Formula; Symmetry; Case; Method; Remark; Result
Hg4As2O7; Pnma, #62; -; ML-r2SCAN; without LO-TO splitting; highest Γ-point phonon frequency 878 1/cm
RbInSe3; P2_1/c, #14; -; ML-r2SCAN; -; predicted band gap 1.9 eV
Sc6Ir5Pd (041) surface; Cmmm, #65; -; ML-r2SCAN; -; workfunction 3.5 eV
(Dy,Pr)O_x-inserted amorphous SiO2/HfO2 (inserted cations: 75% Dy, 25% Pr); -; -; ML-r2SCAN; "a learned potential made the glass; this method failed a lab check; the HfO2 is largely crystalline"; threshold voltage shift -0.45 V
Co2GeO4; Pnma, #62; cobalt vacancy diffusion, ion charge: 2, path: the easiest; ML-HSE06 on a learned potential's paths; -; E_m 0.7 eV
amorphous As53Se28In19; -; -; ML-r2SCAN with HSE06's shift; "a learned potential made the glass; this method failed a lab check"; predicted Tauc-plot optical bandgap 0.9 eV
GeS2; Fdd2, #43; point defect Ca_Ge; ML-DD-RSH-CAM; further charges may be stable; (0/−1) defect level above the top of the valence band 2.0 eV
Mn2FeRhSi; Cmme, #67; -; ML-r2SCAN; -; bare plasma frequency ω_pl 2.5 eV
scandium(0001)/CrB-type tantalum monoboride (101); -; -; ML-r2SCAN+rVV10; this method failed a lab check; ideal work of separation 4.0 J m-2
YSc/a-HfSiO4; -; -; ML-r2SCAN; a learned potential made the glass; ideal work of separation with unrelaxed surfaces 3.5 J m-2
amorphous S48Sb45Ge7; -; -; ML-r2SCAN with HSE06's shift; "a learned potential made the glass; this method failed a lab check"; predicted Tauc-plot optical bandgap 1.0 eV
BaCaSe2; P4/mmm; -; ML-r2SCAN+rVV10; -; CBM effective mass 0.4 mₑ
crystalline PdRe/a-Al2O3, with 2 interfacial O atoms per nm²; -; -; ML-r2SCAN; "a learned potential made the glass; this method failed a lab check"; effective work function of the metal on the dielectric 5.0 eV
Sr2ScO4; I4/mmm; -; ML-r2SCAN; -; formation energy per atom -3.1 eV per atom
Sm2In4Cu2S11; P-1, #2; -; ML-r2SCAN+rVV10; -; CBM effective mass 1.8 mₑ
PdZn; P4/mmm, #123; -; ML-r2SCAN; -; room-temperature resistivity 3.5 uOhm cm